According to ML-r2SCAN, a neutral vacancy on the C sublattice in rhombohedral Ga8C3N4 [R-3m, No. 166] (C-rich) has a defect formation enthalpy ΔHf of -0.54 eV.
At the ML-r2SCAN level, a neutral vacancy on the Mn sublattice in trigonal NbWMn4 [P-3m1, No. 164] (Mn-rich) shows a defect formation enthalpy ΔHf of 2.19 eV.